These calculated values have been blurred a little, so none is exact.

We consider the complex formed by Sn on a lattice site and As on a lattice site (SnGe–AsGe) in Ge, for which the approximate HSE binding energy E_b for E_F at the VBM (isolated defects minus complex) is 0.05 eV.
This section concerns Si on Al's site next to interstitial N in wurtzite AlN (P63mc), whose binding energy E_b for (Si_Al–N_i) (q = 0) from Si_Al (q = +1) + N_i (q = -1) (isolated defects minus complex) in approximate HSE is 1.36 eV.
The approximate r²SCAN prediction for the binding energy E_b for (Ge_Al–Mg_Al) (q = -2) from Ge_Al (q = -1) + Mg_Al (q = -1) (isolated defects minus complex) of Ge on Al's site next to Mg on Al's site in alpha-Al2O3 (R-3c) is about -0.6 eV.
Approximate HSE | Sc on Hf's site next to Sr on Hf's site in HfZrO4 (Pc, an ordered alloy) (remark: the host may rearrange around Sc_Hf–Sr_Hf(+1); the host may rearrange around Sr_Hf(+1)) | binding energy E_b for (Sc_Hf–Sr_Hf) (q = +1) from Sc_Hf (q = 0) + Sr_Hf (q = +1) (isolated defects minus complex) | about 0.44 eV
Within approximate PBE0, the binding energy E_b for (Li_Ga–N_O) (q = +2) from Li_Ga (q = 0) + N_O (q = +2) (isolated defects minus complex) for Li on Ga's site next to N on O's site in β-Ga2O3 (C2/m) comes to about 3.17 eV.
The binding energy E_b for E_F at the VBM (isolated defects minus complex) obtained with approximate HSE for the complex formed by Ga-site Si and Ga-site Fe (SiGa–FeGa) in GaN is about 0.09 eV.
Our approximate PBE0 estimate of the binding energy E_b for (Va_O–H_i) (q = -1) from Va_O (q = 0) + H_i (q = -1) (isolated defects minus complex) for the complex formed by a H interstitial and a vacant O site (H_i–Va_O) in theta-Al2O3 is about -0.01 eV.
For the binding energy E_b for (Si_Ge–Va_Ge) (q = -2) from Si_Ge (q = 0) + Va_Ge (q = -2) (isolated defects minus complex) of the complex formed by a vacant Ge site and Ge-site Si (VGe–SiGe) in α-quartz GeO2 (remark: the host may rearrange around Si_Ge–v_Ge(-2); Si_Ge–v_Ge can rearrange into a lower defect; v_Ge can rearrange into a lower defect), approximate PBE0 yields 0.1 eV.
This section concerns the complex formed by a vacant O site and Zr-site Y (VO–YZr) in monoclinic O2Zr, whose binding energy E_b for (Y_Zr–Va_O) (q = 0) from Y_Zr (q = -1) + Va_O (q = +1) (isolated defects minus complex) in approximate HSE is about 0.16 eV.
The approximate PBE0 data give the binding energy E_b for (F_O–Y_Hf) (q = 0) from F_O (q = +1) + Y_Hf (q = -1) (isolated defects minus complex) for the complex formed by Hf-site Y and O-site F (YHf–FO) in monoclinic HfO2 as about 0.5 eV.
The approximate PBE0 functional places the binding energy E_b for (Mg_Si–P_Si) (q = -1) from Mg_Si (q = -2) + P_Si (q = +1) (isolated defects minus complex) for the complex formed by Si-site P and Si-site Mg (PSi–MgSi) in beta-N4Si3 (P63/m) at 1.2 eV.
With approximate HSE, the binding energy E_b for E_F at the VBM (isolated defects minus complex) for the complex formed by La-site Sr and La-site Ca (SrLa–CaLa) in rhombohedral AlLaO3 is about -0.35 eV.
Approximate PBE0 | the complex formed by a vacant O site and Hf-site La (VO–LaHf) in monoclinic HfO2 | binding energy E_b for (La_Hf–Va_O) (q = -2) from La_Hf (q = -1) + Va_O (q = -1) (isolated defects minus complex) | about 0.24 eV
The approximate HSE number for the binding energy E_b for E_F at midgap (isolated defects minus complex) of the complex formed by antisite Si on the C sublattice and C-site O (SiC–OC) in 4H-CSi (P63mc) is about 0.5 eV.
Density functional theory with approximate HSE puts the binding energy E_b for (Sr_Zr–H_i) (q = -3) from Sr_Zr (q = -2) + H_i (q = -1) (isolated defects minus complex) for the complex formed by a H interstitial and Zr-site Sr (H_i–Sr_Zr) in m-O2Zr at 0.0 eV.
For C on N's site next to Si on B's site in h-BN (P63/mmc), approximate r²SCAN gives the binding energy E_b for (C_N–Si_B) (q = +1) from C_N (q = 0) + Si_B (q = +1) (isolated defects minus complex) as -0.3 eV.
For N on P's site next to S on P's site in zinc-blende InP (F-43m), approximate HSE gives the binding energy E_b for E_F at midgap (isolated defects minus complex) as about 0.11 eV.
Density functional theory with approximate r²SCAN puts the binding energy E_b for (Sn_Hf–Ta_Hf) (q = -2) from Sn_Hf (q = -2) + Ta_Hf (q = 0) (isolated defects minus complex) for the complex formed by Hf-site Ta and Hf-site Sn (TaHf–SnHf) in monoclinic HfO2 (P21/c) (remark: some electrons of Sn_Hf–Ta_Hf(-2) may be the host's own) at -0.11 eV.
